ML-r²SCAN predicts that the (11-1) surface plane of Nb2Mg7Ba2O21 (C2/m) has an estimated gap at face of 2.5 eV.